Estimates for ideal, clean interfaces

Ru (0001)/ζ-Fe2N-type Mo2C (111) interface
functional: surrogate r2SCAN+rVV10
remark: this method has passed no lab check, and failed one on pairs that react
reversible work per unit area to separate the interface into two free surfaces: 4.3 J m-2